Surrogate-model predictions

monoclinic HfO2, complex of a La_Hf substitution and substitutional Si on the O sublattice by ML-estimated HSE06 (remark: shallow levels aren't counted) -> transition level above valence band (+5/+3) 2.23 eV